Estimated by a model fitted to DFT

1. V₂MoO₈(010) [Cmm2]/SrWO₄(001) [I4₁/a] interface: ML-predicted r2SCAN+rVV10 work of separation (WoS) 0.77 J/m^2
2. Mo(110) on Si-ended RuSi(111) (caesium chloride structure): ML-predicted r2SCAN+rVV10 (remark: this method has passed no lab check, and failed one on pairs that react) interfacial cleavage energy 4.26 J/m^2
3. I4/mcm Mo2B(211) on I4/mmm TiGa3(101): ML-predicted r2SCAN+rVV10 work of separation (WoS) 3.89 J/m^2
4. W₂B(101) [I4/mcm]/CuAlSe₂(101) [I4̄2d] interface: ML-predicted r2SCAN+rVV10 (remark: this method failed a lab check: work of separation) work of separation (WoS) 2.43 J/m^2
5. Pmmn Ag3Sn(001) on Fm-3m LaP(100): ML-predicted r2SCAN+rVV10 (remark: this method failed a lab check: work of separation) work of separation (WoS) 1.06 J/m^2
6. NbAs(101) [I4₁md]/Re(101̄0) [P6₃/mmc] interface: ML-predicted r2SCAN+rVV10 work of separation (WoS) 4.07 J/m^2
7. Re(0001)–Ta₂C(0001) interface: ML-predicted r2SCAN+rVV10 (remark: this method has passed no lab check, and failed one on pairs that react) interfacial cleavage energy 5.77 J/m^2
8. Pm-3m HfRu(110) on Fm-3m RbCl(110): ML-predicted r2SCAN+rVV10 (remark: this method failed a lab check: work of separation) work of separation (WoS) 0.55 J/m^2
9. LuPd(110) [Pm3̄m]/RuAl(110) [Pm3̄m] interface: ML-predicted r2SCAN+rVV10 work of separation (WoS) 3.55 J/m^2
10. LaPb₃(111) [Pm3̄m]/Ba₃Nb₂O₈(0001) [R3̄m] interface: ML-predicted r2SCAN+rVV10 (remark: this method failed a lab check: work of separation) work of separation (WoS) 0.54 J/m^2
11. Pd₂Ge(101̄0) [P6̄2m]/Nd₂O₃(0001) [P3̄m1] interface: ML-predicted r2SCAN+rVV10 (remark: this method failed a lab check: work of separation) work of separation (WoS) 1.2 J/m^2
12. Ti₆Ge₅(110) [Ibam]/NdHg(111) [Pm3̄m] interface: ML-predicted r2SCAN+rVV10 work of separation (WoS) 2.48 J/m^2
13. ThN(111) [Fm3̄m]/Ho₂O₂Se(0001) [P3̄m1] interface: ML-predicted r2SCAN+rVV10 (remark: this method failed a lab check: work of separation) work of separation (WoS) 3.01 J/m^2
14. P-3m1 TiTe2(0001) on P-1 Te3SeO8(001): ML-predicted r2SCAN+rVV10 (remark: this method failed a lab check: work of separation) work of separation (WoS) 0.19 J/m^2
15. LiPb(112̄0) [R3̄m]/GeO₂(101̄1) [P3₁21] interface: ML-predicted r2SCAN+rVV10 (remark: this method failed a lab check: work of separation) work of separation (WoS) 1.87 J/m^2
16. R-3m BaTiF6(11-20) on Pm-3m CsCl(110): ML-predicted r2SCAN+rVV10 work of separation (WoS) 0.24 J/m^2